# Output of a DFT surrogate for materials that may not exist (not calculations)

compound	symmetry	case	method	remark	result
Sc2Se9	P-1	Cl on Se's site	ML-HSE06	further charges may be stable	(0/−1) charge transition level above the VBM 0.6 eV
Mn6Be5Zn9S20	R3	S on Zn's site, in the growth that favours it most	ML-r²SCAN+rVV10 with HSE06 band edges	further charges may be stable	ΔHf (EF = E_VBM + Eg/2) 2.0 eV
MgLaP2S6	P-31c	-	ML-r²SCAN and r²SCAN+rVV10	-	optical dielectric constant 5.1
Sc2Mg3Ni2	Pm-3m	-	ML-r²SCAN	-	bulk modulus B0 67 GPa
SrTeF6	Fm-3m	-	ML-HSE06	-	optical dielectric constant 2.0
La2Pt8B	Amm2	-	ML-r²SCAN	-	intraband plasma frequency 3.6 eV
Ag8Ga8TeSe7S8	P1	Te and Se on each other's sites, charge: 0	ML-r²SCAN	-	total energy change on exchanging the positions of two nearby atoms 0.1 eV
BiSnTaO6	P312	-	ML-r²SCAN	-	hole effective mass mh* 0.6 m₀
K(110)/olivine-type BeAl2O4(100)	-	-	ML-r²SCAN+rVV10	this method failed a lab check	W_sep 1.0 J/m2
Cu2InVSe4(100) surface	Ama2	-	ML-r²SCAN+D4	-	E_vac − E_VBM 5.0 eV
YAgZn2	Fm-3m	-	ML-r²SCAN	-	E_f -0.3 eV per atom
W-Sc-O glass (cation ratio W:Sc = 74:26)	-	-	ML-r²SCAN+rVV10	a learned potential made the glass	dens. 5.3 g/cm3
Sr2Cr6Cu3MoOsO18	P-3m1	-	ML-r²SCAN+U, with PBEsol+U's ε∞	-	ε(0) 21
Bi2ZnO4	Fddd	-	ML-r²SCANh	-	estimated E_gap 2.8 eV
BO(OH)	P4/m	-	ML-HSE06	-	estimated E_gap 8.5 eV
Y3OAsS2	C2/m	O vacancy, in the growth that favours it most	ML-r²SCAN with HSE06 band edges	further charges may be stable	ΔHf (EF = E_VBM + Eg/2) 0.1 eV
Ba2AuP	Pmc21	Au and Ba on each other's sites, charge: 0	ML-r²SCAN	-	total energy change on exchanging the positions of two nearby atoms 2.9 eV
cubic K2NaYF6	-	-	ML-r²SCAN	-	ε(0) 10
magnesium difluoride (MgF2)	P4_2/mnm	-	ML-HSE06	-	estimated E_gap 9.5 eV
ScAlTeO6	P-31c	Fe at the Sc position	ML-r²SCAN with HSE06 band edges	further charges may be stable	(0/−1) charge transition level above the VBM 3.5 eV
Al2GeSe4(001) surface	C2/m	from the bulk band edges	ML-HSE06	-	E_vac − E_VBM 5.1 eV
LaAu11Ge	P2/c	-	ML-r²SCAN	-	intraband plasma frequency 4.1 eV
non-crystalline Ti-P (12 at.% P, balance Ti)	-	-	ML-r²SCAN+rVV10	a learned potential made the glass	Young's modulus 114 GPa
film of CsCl-type TmTl(110) on β-TeO3(01-12)	-	-	ML-r²SCAN+rVV10 with HSE06 band edges	this method failed a lab check; 4f levels left out	electron barrier height -0.2 eV
Mg3In5Si2Sn2Te3	P1	-	ML-r²SCAN	-	bulk modulus B0 42 GPa
TiN(100)/ZrS2 monolayer contact	-	-	ML-r²SCAN+rVV10	-	ideal work of separation (unrelaxed) 1.1 J/m2
Al3In2Ga8Ni5	Cc	-	ML-r²SCAN	-	intraband plasma frequency 4.3 eV
La2CoGa3Ge4	P-4m2	-	ML-r²SCAN	-	shear modulus μ 32 GPa
NiGe contact to β-Ga2O3(-201)	-	-	ML-r²SCAN	-	interface energy per unit area 1.5 J/m2
MgAuZn3	P2_1/m	-	ML-r²SCAN	-	E_f -0.2 eV per atom
AlV13Si7C2	P-31m	-	ML-r²SCAN	-	intraband plasma frequency 2.5 eV
CuC2As3(112) surface	Cc	-	ML-r²SCAN	-	E_ads of CH3 (r2SCAN) 0.1 eV